formula  method  remark  result
melt-quenched amorphous SiAsTe (atomic ratio Si:As:Te = 7:47:46)  ML-r2SCAN+D3  a learned potential made the glass  estimated Eg excluding tail states 1.10 eV
amorphous Al47Si44Ti9 oxynitride with 17% N  ML-DFT-HSE06  a learned potential made the glass  estimated bandgap with tail states 3.60 eV
melt-quenched amorphous AsSbSe (atomic ratio As:Sb:Se = 18:17:65)  ML-r2SCAN+D3  a learned potential made the glass  estimated Eg excluding tail states 1.41 eV
amorphous aluminum lanthanum silicon oxide (La/(Al+La+Si) = 0.41, Si/(Al+La+Si) = 0.06)  ML-DFT-r2SCAN  a learned potential made the glass  estimated bandgap with tail states 4.16 eV
melt-quenched amorphous GaSiSeS (atomic ratio Ga:Si:Se:S = 9:36:18:37)  ML-r2SCAN+D3  a learned potential made the glass  estimated Eg excluding tail states 2.22 eV
amorphous Si50Mg33Ti11Ta6 oxide  ML-DFT-r2SCAN  a learned potential made the glass  estimated bandgap with tail states 3.26 eV
melt-quenched amorphous Si₁₆.₆Sr₁₅.₈Ti₆.₂O₆₁.₄  ML-DFT-r2SCAN  a learned potential made the glass  estimated bandgap with tail states 3.47 eV
melt-quenched amorphous Ti₁₃Si₁₀.₉Al₉.₉Y₁.₄O₆₄.₈  ML-DFT-r2SCAN  a learned potential made the glass  estimated bandgap with tail states 3.08 eV
amorphous Si95Mo3Ta2 oxide  ML-DFT-r2SCAN  a learned potential made the glass  estimated bandgap with tail states 4.47 eV
melt-quenched amorphous GeSbTe (atomic ratio Ge:Sb:Te = 25:15:60)  ML-r2SCAN+D3  a learned potential made the glass  estimated Eg excluding tail states 0.93 eV
melt-quenched amorphous AlAsTe (atomic ratio Al:As:Te = 13:20:67)  ML-DFT-HSE06  a learned potential made the glass  estimated Eg excluding tail states 1.38 eV
melt-quenched amorphous Si₂₇.₉Ta₃Y₂.₃O₆₆.₈  ML-DFT-HSE06  a learned potential made the glass  estimated bandgap with tail states 5.62 eV